Estimates, from a fitted model

Columns: ML-estimated band gap [eV]; ML-estimated formation enthalpy [eV/at.]; ML-estimated volume per atom [Å³]; ML-estimated Young's modulus [GPa]; ML-estimated total thermal conductivity [W/(cm K)]
zirconium hafnium sulfide (Zr0.97Hf0.03S3): 2.05, -1.6, 21, 65, 0.0485
tetragonal F5K3O2Pt (I4_1/a): 2.73, -2.0, 15.9, 39.3, 0.0114
Ba3Dy2P4Se16: 2.18, -1.2, 28, 37.1, 0.0073
CeTe1.776Ga0.074: 0.74, -1.6, 32, 65, 0.0083
BiCsO8S2: 4.07, -1.7, 15.7, 46.0, 0.0121
molybdenum tungsten sulfide (Mo0.6W0.4S2): 2.00, -1.0, 17.8, 98, 0.77
Br6PtRb2: 1.81, -1.2, 32, 17.8, 0.0065
LaI0.06Br2.94: 5.17, -2.3, 31, 34.8, 0.0082
Li5PS4: 3.45, -1.2, 17.2, 48.8, 0.0198
tetragonal Ge2MgNa2Se6 (I4/mcm): 2.34, -0.8, 26, 31.4, 0.0086
B3KS9Zn4: 3.10, -0.9, 21, 47.6, 0.0198
zirconium tin sulfide (ZrSn2S6): 1.80, -0.9, 23, 55, 0.0334
AsLaSe: 0.77, -1.7, 25, 98, 0.0184
calcium beryllium zinc nitride (CaBe1.8Zn0.2N2): 3.26, -1.2, 11.0, 175, 0.059
F6OSr2Ti: 4.64, -3.9, 14.0, 88, 0.0162
chromium zinc sulfide (Cr4ZnS7): 1.30, -0.9, 17.7, 109, 0.0347